Estimated by a model fitted to DFT

CaCu5-type YCo5(10-10) covered by orthorhombic CrB(010) by surrogate r²SCAN+rVV10 -> work of separation 4.68 J/m2
P6/mmm YB2(11-20) on P4/mmm FePt(001) by surrogate r²SCAN+rVV10 -> work of separation 3.69 J/m2
P63/mmc Hf(0001) on C2/m Pt3Si(10-1) by surrogate r²SCAN+rVV10 -> work of separation 5.09 J/m2
tetragonal CuGaS2(101) covered by 413 MAX phase AlTi4N3(0001) by surrogate r²SCAN+rVV10 (remark: this method failed a lab check: work of separation) -> work of separation 3.23 J/m2
Cmc21 WP2(010) on R32 Ni3Se2(10-11) by surrogate r²SCAN+rVV10 -> work of separation 1.04 J/m2
I4/mmm TiH2(101) on Fdd2 Y3Ge5(011) by surrogate r²SCAN+rVV10 -> work of separation 1.64 J/m2
cubic ZnGa2O4(100) covered by orthorhombic CsPbBr3(010) by surrogate r²SCAN+rVV10 -> work of separation 1.07 J/m2
Pm-3m HoTl(111) on P-3m1 CaCd2Sb2(10-11) by surrogate r²SCAN+rVV10 (remark: this method failed a lab check: work of separation) -> work of separation 1.44 J/m2
P63mc AlN(10-10) on P4/mmm K2PtCl4(111) by surrogate r²SCAN+rVV10 -> work of separation 0.6 J/m2
cubic CeO2(111) covered by hexagonal WS2(0001) by surrogate r²SCAN+rVV10 -> work of separation 0.35 J/m2
I4/mcm CoSn2(101) on Fd-3m MgCu2(110) by surrogate r²SCAN+rVV10 -> work of separation 2.08 J/m2
rock-salt LiI(100) covered by hexagonal LaCu2(10-11) by surrogate r²SCAN+rVV10 (remark: this method failed a lab check: work of separation) -> work of separation 0.56 J/m2
rock-salt MgO(100) covered by body-centered tetragonal In(110) by surrogate r²SCAN+rVV10 (remark: this method failed a lab check: work of separation) -> work of separation 0.41 J/m2
tetragonal Mo3B2(100) covered by trigonal Ti2O(10-10) by surrogate r²SCAN+rVV10 -> work of separation 5.24 J/m2
rhombohedral PtTe(0001) covered by cubic LaCd(110) by surrogate r²SCAN+rVV10 -> work of separation 1.66 J/m2
tetragonal BaSe3(001) covered by cubic C(110) by surrogate r²SCAN+rVV10 -> work of separation 1.13 J/m2
hexagonal VP(10-10) covered by cubic ZrC(100) by surrogate r²SCAN+rVV10 -> work of separation 1.91 J/m2
tetragonal Hf2Si(101) covered by tetragonal WB(001) by surrogate r²SCAN+rVV10 -> work of separation 4.05 J/m2
cubic CaTe(100) covered by cubic ScAuSn(100) by surrogate r²SCAN+rVV10 -> work of separation 1.22 J/m2
hexagonal CdS(11-20) covered by tetragonal PtS(001) by surrogate r²SCAN+rVV10 -> work of separation 0.9 J/m2
rock-salt KH(110) covered by PbFCl-type BaHCl(001) by surrogate r²SCAN+rVV10 -> work of separation 0.24 J/m2
hcp Tl(10-11) covered by rutile IrO2(100) by surrogate r²SCAN+rVV10 -> work of separation 1.64 J/m2
tetragonal NbPd3(001) covered by fluorite-type PtIn2(111) by surrogate r²SCAN+rVV10 -> work of separation 2.78 J/m2
P63/mmc Sc2O2S(0001) on I41/amd TaBO4(100) by surrogate r²SCAN+rVV10 -> work of separation 1.31 J/m2